Estimates from a network trained on simulations for real and hypothetical materials (not simulated directly):

We ran ML-r²SCAN+rVV10 on Be2GeSe4(101) (space group I-42m) and found that its surface energy is 0.6 J m-2.
When NiGa2Te4(1-10) (space group P1) is calculated with ML-r²SCAN, the surface energy is 0.3 J m-2.